Surrogate-model predictions

- ZrSi (010)/Y<sub>2</sub>BiO<sub>2</sub> (103) interface: ML-predicted r2SCAN+rVV10 work of interfacial separation 1.32 J/m²
- Bi<sub>3</sub>Se<sub>4</sub> (0001)/Pt (100) interface: ML-predicted r2SCAN+rVV10 work of interfacial separation 2.29 J/m²
- NdMg<sub>2</sub> (111)/CoSi (111) interface: ML-predicted r2SCAN+rVV10 work of interfacial separation 3.57 J/m²
- CuAl (11-2)/BaBiO<sub>3</sub> (010) interface: ML-predicted r2SCAN+rVV10 (remark: this method failed a lab check: work of separation) work of interfacial separation 2.84 J/m²
- MgCu<sub>2</sub> (100)/ErSb (100) interface: ML-predicted r2SCAN+rVV10 work of interfacial separation 1.66 J/m²
- WSi<sub>2</sub> (110)/LaZn<sub>5</sub> (0001) interface: ML-predicted r2SCAN+rVV10 work of interfacial separation 3.17 J/m²
- Zr<sub>5</sub>Si<sub>3</sub> (10-10)/Tc (0001) interface: ML-predicted r2SCAN+rVV10 work of interfacial separation 4.5 J/m²
- Bi<sub>2</sub>Ir<sub>2</sub>O<sub>7</sub> (100)/Po (100) interface: ML-predicted r2SCAN+rVV10 work of interfacial separation 0.74 J/m²
- Im-3m Ta(110) on C2/c ZnSiO3(100): ML-predicted r2SCAN+rVV10 (remark: this method failed a lab check: work of separation) work of interfacial separation 2.1 J/m²
- Ti (0001) coating on V-terminated A15-structured V<sub>3</sub>Si (001): ML-predicted r2SCAN+rVV10 (remark: this method has passed no lab check, and failed one on pairs that react) work of separation (WoS) 4.44 J/m²
- P6422 TaSi2(0001) on P63mc CdS(0001)B: ML-predicted r2SCAN+rVV10 (remark: this method failed a lab check: work of separation) work of interfacial separation 1.52 J/m²
- RbCaF<sub>3</sub> (100)/MgSe<sub>2</sub> (100) interface: ML-predicted r2SCAN+rVV10 work of interfacial separation 0.56 J/m²
- Sr (0001)/Ni<sub>3</sub>Sn<sub>4</sub> (001) interface: ML-predicted r2SCAN+rVV10 work of interfacial separation 1.75 J/m²
- Sc (0001) coating on rock salt-structured NbC (001): ML-predicted r2SCAN+rVV10 (remark: this method has passed no lab check, and failed one on pairs that react) work of separation (WoS) 3.17 J/m²
- Im-3m W(110) on Pa-3 ZnSe2(110): ML-predicted r2SCAN+rVV10 (remark: this method failed a lab check: work of separation) work of interfacial separation 2.89 J/m²
- LuRh<sub>2</sub> (110)/TmMg (100) interface: ML-predicted r2SCAN+rVV10 work of interfacial separation 3.9 J/m²
- CrO<sub>2</sub> (100)/CaTe (100) interface: ML-predicted r2SCAN+rVV10 (remark: this method failed a lab check: work of separation) work of interfacial separation 1.3 J/m²
- Pd<sub>2</sub>Si (11-21)/TiGa<sub>3</sub> (101) interface: ML-predicted r2SCAN+rVV10 work of interfacial separation 2.95 J/m²
- BiOBr (001)/MgAs<sub>4</sub> (101) interface: ML-predicted r2SCAN+rVV10 work of interfacial separation 0.32 J/m²
- V<sub>6</sub>Si<sub>5</sub> (011)/Co<sub>2</sub>Si (101) interface: ML-predicted r2SCAN+rVV10 work of interfacial separation 4.71 J/m²
- HfN (100)/ScGe (111) interface: ML-predicted r2SCAN+rVV10 work of interfacial separation 2.03 J/m²
- Pm-3m YbHg(111) on P6322 Ni3N(0001): ML-predicted r2SCAN+rVV10 work of interfacial separation 2.88 J/m²
- Ti<sub>8</sub>C<sub>5</sub> (01-12)/TiW (110) [bcc (110)] interface: ML-predicted r2SCAN+rVV10 work of interfacial separation 3.89 J/m²
- Nb(110) on TaN-ended Ta2N(10−11) (ε-Fe2N structure): ML-predicted r2SCAN+rVV10 (remark: this method has passed no lab check, and failed one on pairs that react) work of separation (WoS) 3.52 J/m²
- Ag<sub>3</sub>PS<sub>4</sub> (010)/SrMg<sub>2</sub>N<sub>2</sub> (0001) interface: ML-predicted r2SCAN+rVV10 work of interfacial separation 1.03 J/m²
- LaTe (100)/Ru (10-10) interface: ML-predicted r2SCAN+rVV10 work of interfacial separation 2.61 J/m²
- Cu (100)/Zr<sub>2</sub>N<sub>2</sub>S (0001) interface: ML-predicted r2SCAN+rVV10 (remark: this method failed a lab check: work of separation) work of interfacial separation 1.75 J/m²
- Gd<sub>2</sub>BiO<sub>2</sub> (101)/Ir<sub>2</sub>P (111) interface: ML-predicted r2SCAN+rVV10 work of interfacial separation 2.03 J/m²
- Au (110)/RuAl (111) interface: ML-predicted r2SCAN+rVV10 work of interfacial separation 3.37 J/m²
- K<sub>2</sub>O (110)/AlInP<sub>2</sub> (112) [zincblende (110)] interface: ML-predicted r2SCAN+rVV10 work of interfacial separation 1.31 J/m²
- P63/mmc Ti(0001) on Fm-3m HfO2(111): ML-predicted r2SCAN+rVV10 (remark: this method failed a lab check: work of separation) work of interfacial separation 2.49 J/m²
- ScRh<sub>3</sub> (110)/Pt (111) interface: ML-predicted r2SCAN+rVV10 work of interfacial separation 4.12 J/m²